Surrogate-model predictions for materials that may not exist:

Within ML-r2SCAN meta-GGA, rhombohedral Mn2 Ni1 Pd3 Pt6 (R-3m) is found to have a vibrational contribution to the free energy at 50 K of 25.7 meV atom⁻¹.